Machine-learning estimates for materials that may not exist (not simulated directly).

crystal, space group, case, method, remark, result
non-crystalline Se0.58Ge0.33As0.09, -, -, ML-r2SCAN with HSE06's shift, a learned potential made the glass; this method failed a lab check, estimated Tauc gap 1.4 eV
"amorphous SiO2/HfO2 with a mixed-oxide dipole layer (75% W, 25% P)", -, -, ML-DFT-r2SCAN, a learned potential made the glass; this method failed a lab check; the HfO2 is largely crystalline, threshold shift -0.27 V
TiOs on AlP(001), -, -, ML-DFT-r2SCAN, -, interface energy 1.4 J/m²
"monoclinic titanium trisulfide (001) covered by orthorhombic thorium diselenide (101), fit 2", -, -, ML-r2SCAN+rVV10 with HSE06 band edges, -, valence offset (film less substrate) 0.1 eV
amorphous SiO2/HfO2 with an oxide layer of 50% Ca and 50% Tm, -, -, ML-DFT-r2SCAN, a learned potential made the glass; this method failed a lab check; the HfO2 is largely crystalline, threshold shift -0.60 V
LiGa2TaN4, Pmn21, -, ML-DFT-r2SCAN, -, electronic permittivity by r2SCAN 5.5
Cs2Cd6S7, P42nm, -, ML-r2SCAN+rVV10, -, bulk modulus 37 GPa
ZrC on diamond(110), -, -, ML-DFT-r2SCAN, -, interface energy 4.4 J/m²
AgMg2InSe4, Cm, I at the Se position (ISe), "an ML model of the study of a defect (r2SCAN+rVV10, against HSE06's band edges)", further charges may be stable, "defect's formation energy in mid-gap, under the growth that favours it 0.8 eV"
hexagonal magnesium diboride (0001) on a rhombohedral chromium tribromide (0001) substrate, -, -, ML-r2SCAN+rVV10 with HSE06 band edges, this method failed a lab check, electron barrier 1.0 eV
EuIr2Al2, P4/nmm, (112) surface, ML-DFT-r2SCAN, -, work function 4.0 eV
CdAl2S4(111) surface, Fd-3m, from the bulk band edges, ML-r2SCAN+rVV10, -, ionization potential 6.1 eV
P63/mmc PtSn(10-10) on F-43m GaN(110), -, -, ML-r2SCAN+rVV10, this method failed a lab check, work of separation 1.4 J/m²
Ag3S, Pmm2, -, ML-r2SCAN+rVV10, -, plasma frequency 3.7 eV
Sr2Al6O11, Pnnm, Cl interstitial defect (Cl_i), "an ML model of the study of a defect (r2SCAN, against HSE06's band edges, with one trapped carrier's self-interaction removed)", further charges may be stable, "defect's formation energy in mid-gap, under the growth that favours it 1.8 eV"
TlSbP2S6, P21, (100) surface, ML-r2SCAN+rVV10, -, surface energy 0.2 J/m²
Ba3ZnIn(012) surface, Pmc21, -, ML-DFT-r2SCAN, -, surface energy 0.4 J/m²
CaTiMn3CuSi, P63/mmc, -, ML-DFT-r2SCAN, -, energy of formation -0.2 eV per atom
orthorhombic strontium bismuth tantalate (100) covered by cubic strontium telluride (100), -, -, ML-r2SCAN+rVV10 with HSE06 band edges, -, valence offset (film less substrate) 2.5 eV
In0.5Al0.5As0.75Sb0.25/AlGaSb (12.5% Al) interface (substrate: InP(001)), -, -, ML-HSE06+SOC, this method failed a lab check, hole barrier from the first layer into the second -0.7 eV
Ca2Y2O5, P-1, -, ML-DFT-r2SCAN, -, mean lattice thermal conductivity with one isotope of each element at 300 K by the Boltzmann equation in r2SCAN 6 W/(m K)
Al4GeS8, R3m, -, ML-HSEsol, -, static permittivity 11
non-crystalline Si0.54In0.36Sn0.1O1.82, -, -, ML-r2SCAN+rVV10, a learned potential made the glass, Young's modulus 81 GPa
non-crystalline Te0.64Sb0.23Ge0.1S0.03, -, -, ML-DFT-HSE06, a learned potential made the glass, estimated gap without tail states 1.2 eV
YPtInO5(100) surface, Pbam, -, ML-DFT-r2SCAN, -, ionization potential 4.8 eV
ZnAl4Se7, Pmn21, -, ML-r2SCAN+rVV10, -, estimated band gap 2.8 eV
HfGeS, P4/nmm, -, ML-DFT-r2SCAN, without LO-TO splitting, top optical phonon 299 cm⁻¹
KRhSe2, R-3m, -, ML-r2SCAN+rVV10, -, shear modulus 34 GPa
Ca6PdPt5, P-3m1, (10-12) surface, ML-DFT-r2SCAN, -, surface energy 0.9 J/m²
Zn6TeSeO4, P3, -, ML-r2SCAN+rVV10, -, estimated band gap 0.7 eV
Ni4Pt5(301) surface, I4/mmm, -, ML-RPBE, -, adsorption energy of H by RPBE -0.4 eV
Sr3Sb2O6(010) surface, P-1, from the bulk band edges, ML-DFT-HSE06, -, ionization potential 4.8 eV